Output of a DFT surrogate for known or invented materials (not first-principles results)

We ran ML-HSE06+SOC on an In0.8125Ga0.1875As0.9375P0.0625/In0.3125Al0.6875As0.875P0.125 heterostructure grown on GaAs(001) (remark: this method failed a lab check) and found that its valence band step from the second layer to the first layer is 0.54 eV.

When tetragonal BaTiO3(110)/cubic GaSb(100) is calculated with ML-r2SCAN+rVV10 with HSE06 band edges, the valence band step from the substrate to the film is -3.51 eV.